Rough figures, taken from calculations and perturbed at random

With approximate DFT-HSE06, we obtain for La on Zr's site next to Ta on Hf's site in HfZrO4 (Pc) (an ordered alloy) a pairing energy (neutral pair from neutral constituents, positive = bound) of 4.12 eV. Calculations on a substitutional aluminum impurity adjacent to a silicon vacancy (Al_Si–V_Si) in diamond cubic Si (Fd-3m) with approximate DFT-HSE06 yield a pairing energy (Al_Si^- + V_Si^+ -> (Al_Si-V_Si)^0, positive = bound) of 1.5 eV. With approximate DFT-HSE06, we obtain for a native carbon interstitial adjacent to a native carbon interstitial (C_i–C_i) in diamond (C) a pairing energy (p-type limit, EF = Ev, positive = bound) of 5.65 eV. With approximate DFT-HSE06, we obtain for a lanthanum-on-aluminum substitution adjacent to a zinc-on-aluminum substitution (La_Al–Zn_Al) in sapphire (Al2O3) a pairing energy (La_Al^+ + Zn_Al^0 -> (La_Al-Zn_Al)^+, positive = bound) of 0.74 eV.